{"compound": "cubic SrTe(100) deposited on cubic SnS(110)", "method": "ML-r2SCAN+rVV10 with HSE06 band edges", "valence offset (film less substrate) [eV]": -0.69}
{"compound": "orthorhombic Sr2PdO3(101) deposited on tetragonal BaTe3(100)", "method": "ML-r2SCAN+rVV10 with HSE06 band edges", "valence offset (film less substrate) [eV]": 0.23}
{"compound": "Cm ScAl3N4(010) [wurtzite (11-20)] on P-3m1 HfS2(0001)", "method": "ML-r2SCAN+rVV10 with HSE06 band edges", "valence offset (film less substrate) [eV]": 0.41}
{"compound": "2H delafossite AgAlO2(10-10) deposited on triclinic HfZrO4(001) [baddeleyite (001)]", "method": "ML-r2SCAN+rVV10 with HSE06 band edges", "valence offset (film less substrate) [eV]": 1.00}
{"compound": "P21/m V2O5(001) on P3221 SiO2(10-10)", "method": "ML-r2SCAN+rVV10 with HSE06 band edges", "valence offset (film less substrate) [eV]": 0.37}
{"compound": "tetragonal BaHfN2(001) deposited on cubic Si(100)", "method": "ML-r2SCAN+rVV10 with HSE06 band edges", "valence offset (film less substrate) [eV]": -0.53}
{"compound": "cubic Ge(110) deposited on cubic Cu3TaSe4(110)", "method": "ML-r2SCAN+rVV10 with HSE06 band edges", "valence offset (film less substrate) [eV]": 1.15}
{"compound": "trigonal Ge2Sb2Te5(0001) deposited on orthorhombic BeSiN2(100)", "method": "ML-r2SCAN+rVV10 with HSE06 band edges", "valence offset (film less substrate) [eV]": 2.30}
{"compound": "t-HfO2(100) deposited on B3 AlSb(110)", "method": "ML-r2SCAN+rVV10 with HSE06 band edges", "valence offset (film less substrate) [eV]": -4.26}
{"compound": "orthorhombic InI(001) deposited on hexagonal ZnO(10-10)", "method": "ML-r2SCAN+rVV10 with HSE06 band edges", "valence offset (film less substrate) [eV]": 2.00}
{"compound": "cubic Li2Se(111) deposited on tetragonal SnO2(100), coincidence cell 2", "method": "ML-r2SCAN+rVV10 with HSE06 band edges", "valence offset (film less substrate) [eV]": 2.89}
{"compound": "rhombohedral ZnSnF6(11-20) deposited on tetragonal AlInAs2(100) [zincblende (110)]", "method": "ML-r2SCAN+rVV10 with HSE06 band edges", "valence offset (film less substrate) [eV]": -5.35}
{"compound": "cubic AgBr(100) deposited on trigonal HfS2(0001)", "method": "ML-r2SCAN+rVV10 with HSE06 band edges", "valence offset (film less substrate) [eV]": 1.06}
{"compound": "orthorhombic AlInN2(010) [wurtzite (10-10)] deposited on trigonal Te(10-10), coincidence cell 2", "method": "ML-r2SCAN+rVV10 with HSE06 band edges", "valence offset (film less substrate) [eV]": -1.70}
{"compound": "P-3m1 MgCl2(0001) on Fm-3m YN(100), fit 2", "method": "ML-r2SCAN+rVV10 with HSE06 band edges", "valence offset (film less substrate) [eV]": -5.47}
{"compound": "B1 LiF(100) deposited on palmierite-type Ba3P2O8(0001)", "method": "ML-r2SCAN+rVV10 with HSE06 band edges", "valence offset (film less substrate) [eV]": -3.22}